Machine-learning estimates, not calculations

## film of P6$_3$mc MoN(10$\bar{1}$1) on R$\bar{3}$m SnSb$_2$Te$_4$(0001)
estimated r2SCAN+rVV10 results
remark: this method failed a lab check: work of separation
work of separation: 1.37 J/m²

## film of Pm$\bar{3}$m LaB$_6$(111) on Fm$\bar{3}$m PbS(110)
estimated r2SCAN+rVV10 results
remark: this method failed a lab check: work of separation
work of separation: 0.8 J/m²

## Ni(111) deposited on Li$_2$CO$_3$(001)
estimated r2SCAN+rVV10 results
remark: this method failed a lab check: a work of adhesion's change between two substrates
work of separation: 0.5 J/m²

## film of I4/mcm CuAl$_2$(211) on Fm$\bar{3}$m NiSi$_2$(111)
estimated r2SCAN+rVV10 results
work of separation: 2.17 J/m²

## film of I4/mmm Ba$_2$SnO$_4$(001) on Fm$\bar{3}$m MgO(100)
estimated r2SCAN+rVV10 results
work of separation: 0.77 J/m²

## film of C2/m Nb$_2$Se(001) on Im$\bar{3}$m K(110)
estimated r2SCAN+rVV10 results
work of separation: 0.62 J/m²

## film of Fm$\bar{3}$m VN(100) on P4/mmm NbIr(101)
estimated r2SCAN+rVV10 results
work of separation: 3.29 J/m²

## film of P4/mbm Nb$_3$B$_2$(111) on Pmmn Cu$_3$Ge(100)
estimated r2SCAN+rVV10 results
work of separation: 3.8 J/m²

## La(111) deposited on MoC(10$\bar{1}$1)
estimated r2SCAN+rVV10 results
remark: this method has passed no lab check, and failed one on pairs that react
work of separation: 3.03 J/m²

## Co(0001) deposited on B$_2$O$_3$(01$\bar{1}$1)
estimated r2SCAN+rVV10 results
remark: this method failed a lab check: a work of adhesion's change between two substrates
work of separation: 0.57 J/m²

## film of P2$_1$ HfZrO$_4$(001) [ferroelectric hafnia (100)] on R$\bar{3}$m BaTiF$_6$(10$\bar{1}$0)
estimated r2SCAN+rVV10 results
work of separation: 1.22 J/m²

## film of P4/nmm SrHCl(001) on Fm$\bar{3}$m TbN(100)
estimated r2SCAN+rVV10 results
work of separation: 0.3 J/m²